Surrogate-model predictions

We ran ML-estimated r2SCAN+rVV10 on a CdBr₂(0001) (P6₃mc)/K₃As(0001) (P6₃/mmc) junction and found that its work of separation per unit area is 0.32 J m-2.

When the Ca(111)/scheelite-structured LiYF₄(101) interface is calculated with ML-estimated r2SCAN+rVV10 (remark: this method failed a lab check: a work of adhesion's change between two substrates), the interface separation energy is 0.61 J m-2.

We ran ML-estimated r2SCAN+rVV10 on the Ni(111)/zabuyelite-structured Li₂CO₃(001) interface (remark: this method failed a lab check: a work of adhesion's change between two substrates) and found that its interface separation energy is 0.5 J m-2.

When a ThNi₂(0001) (P6/mmm)/PbS(100) (Fm3̄m) junction is calculated with ML-estimated r2SCAN+rVV10 (remark: this method failed a lab check: work of separation), the work of separation per unit area is 2.1 J m-2.

We ran ML-estimated r2SCAN+rVV10 on a FeAl₃Si₂(110) (Pbcn)/YCo₅(112̄1) (P6/mmm) junction and found that its work of separation per unit area is 4.14 J m-2.

When an Ag(111) (Fm3̄m)/Fe₃Al(110) (Fm3̄m) junction is calculated with ML-estimated r2SCAN+rVV10, the work of separation per unit area is 2.74 J m-2.

When a LaCuO₃(011̄2) (R3̄c)/TiC(100) (Fm3̄m) junction is calculated with ML-estimated r2SCAN+rVV10, the work of separation per unit area is 3.1 J m-2.

We ran ML-estimated r2SCAN+rVV10 on a ScAl₃(110) (Pm3̄m)/CrO₂(110) (P4₂/mnm) junction and found that its work of separation per unit area is 3.62 J m-2.

We ran ML-estimated r2SCAN+rVV10 on a Pd₂B(101) (Pnnm)/AlGaN₂(100) (Pmc2₁) [wurtzite (11-20)] junction (remark: this method failed a lab check: work of separation) and found that its work of separation per unit area is 2.14 J m-2.

When a SrNb₄O₆(001) (P4/mmm)/ZrC(100) (Fm3̄m) junction is calculated with ML-estimated r2SCAN+rVV10, the work of separation per unit area is 1.19 J m-2.

We ran ML-estimated r2SCAN+rVV10 on a PdCoO₂(0001) (R3̄m)/Cu(100) (Fm3̄m) junction and found that its work of separation per unit area is 4.38 J m-2.

We ran ML-estimated r2SCAN+rVV10 on an Al(100) (Fm3̄m)/PrHg(111) (Pm3̄m) junction and found that its work of separation per unit area is 1.91 J m-2.

We ran ML-estimated r2SCAN+rVV10 on a TiO₂(100) (P4₂/mnm)/RbPrSe₂(101̄4) (R3̄m) junction and found that its work of separation per unit area is 0.73 J m-2.

We ran ML-estimated r2SCAN+rVV10 on the Bi(0001)/B-terminated aluminium diboride-structured YB₂(0001) interface (remark: this method has passed no lab check, and failed one on pairs that react) and found that its interface separation energy is 1.44 J m-2.

When a FeAl₆(111) (Cmcm)/HfSi(001) (Pnma) junction is calculated with ML-estimated r2SCAN+rVV10, the work of separation per unit area is 2.51 J m-2.

When an Au(111) (Fm3̄m)/CoAl(110) (Pm3̄m) junction is calculated with ML-estimated r2SCAN+rVV10, the work of separation per unit area is 2.89 J m-2.